Machine-learning estimates, not calculations

Formula	Case	Theory	Remark	0/-1 thermodynamic level below the CBM [eV]
4H-SiC	Ba in place of one Si atom next to Zr on the Si site	ML-HSE06	shallow levels aren't counted	1.71